Estimated by a model fitted to DFT

[surrogate r2SCAN+rVV10] tetragonal TlInSe2(110) deposited on cubic HgF2(110): work of separation = 1.38 J/m²
[surrogate r2SCAN+rVV10] cubic Sr3BiN(110) deposited on orthorhombic Sr3SiO(100): work of separation = 1.66 J/m²